Machine-learning estimates, not calculations

With surrogate r2SCAN meta-GGA, we obtain for Mn migration by the interstitial mechanism in Si2N2O (Cmc21) (orthorhombic, charge 0) a migration barrier of 0.49 eV. Calculations on palladium diffusing interstitially in corundum Al2O3 (q = +1) with estimated r2SCAN meta-GGA yield a migration barrier of 1.99 eV. With ML-estimated HSE06 hybrid DFT, we obtain for molybdenum diffusing interstitially in wurtzite AlN (q = 0) a migration barrier of 2.31 eV. With ML-estimated r2SCAN meta-GGA, we obtain for oxygen diffusing interstitially in bulk 2H-MoS2 (q = 0) a migration barrier of 1.36 eV. Calculations on vacancy-assisted diffusion of substitutional Br on As sites in gallium arsenide (GaAs) (q = +1) with ML-predicted HSE06 hybrid DFT yield a migration barrier of 2.62 eV. With surrogate r2SCAN meta-GGA, we obtain for Nb migration by the interstitial mechanism in GeO2 (P42/mnm) (rutile, charge +3) a migration barrier of 1.6 eV. With ML-estimated r2SCAN meta-GGA, we obtain for platinum diffusing interstitially in rhombohedral LaAlO3 (q = +2) a migration barrier of 2.38 eV. With ML-predicted r2SCAN meta-GGA, we obtain for vanadium diffusing interstitially in monoclinic HfO2 (q = +1) a migration barrier of 2.88 eV. Calculations on Re migration by the interstitial mechanism in SiC (F-43m) (3C, charge +3) with ML-predicted r2SCAN meta-GGA yield a migration barrier of 2.59 eV. Calculations on Ge migration by the vacancy mechanism in SnO2 (P42/mnm) (rutile, on Sn's site, paired with a vacancy of Sn, charge -4) with surrogate HSE06 hybrid DFT yield a migration barrier of 2.45 eV. With ML-estimated r2SCAN meta-GGA, we obtain for gallium diffusing interstitially in cuprite Cu2O (q = +3) a migration barrier of 0.56 eV. With ML-estimated HSE06 hybrid DFT, we obtain for tungsten diffusing interstitially in wurtzite BeO (q = +4) a migration barrier of 2.69 eV. Calculations on nitrogen diffusing interstitially in rock-salt MgO (q = +3) with ML-predicted r2SCAN meta-GGA yield a migration barrier of 1.42 eV. Calculations on arsenic diffusing interstitially in tetragonal SrTiO3 (q = -1) with ML-predicted HSE06 hybrid DFT yield a migration barrier of 1.14 eV. With ML-HSE06 hybrid DFT, we obtain for zinc diffusing interstitially in diamond-cubic C (q = 0) a migration barrier of 2.64 eV. Calculations on Nb migration by the interstitial mechanism in SiGe (F-43m) (ordered zinc-blende, charge +4) with surrogate r2SCAN meta-GGA yield a migration barrier of 1.95 eV. Calculations on migration of the Ge_{Ir}–v_{Ir} pair in fcc Ir with ML-predicted r2SCAN meta-GGA yield a migration barrier of 2.12 eV. Calculations on C migration by the interstitial mechanism in ZrSiO4 (I41/amd) (zircon-type, charge +4) with estimated r2SCAN meta-GGA yield a migration barrier of 1.78 eV. With surrogate HSE06 hybrid DFT, we obtain for iron diffusing interstitially in monoclinic ZrO2 (q = +1) a migration barrier of 2.7 eV. Calculations on aluminum diffusing interstitially in zinc-blende ZnSe (q = -1) with estimated r2SCAN meta-GGA yield a migration barrier of 0.95 eV. With estimated r2SCAN meta-GGA, we obtain for Cr migration by the interstitial mechanism in TiO2 (I41/amd) (anatase, charge +6) a migration barrier of 1.83 eV. With ML-predicted r2SCAN meta-GGA, we obtain for migration of the Y_{Zn}–v_{Zn} pair in wurtzite ZnO (q = -1) a migration barrier of 1.28 eV. Calculations on iodine diffusing interstitially in zircon-type HfSiO4 (q = -1) with ML-r2SCAN meta-GGA yield a migration barrier of 0.28 eV. With ML-estimated r2SCAN meta-GGA, we obtain for migration of the Ge_{N}–v_{N} pair in WC-type TaN a migration barrier of 5.17 eV.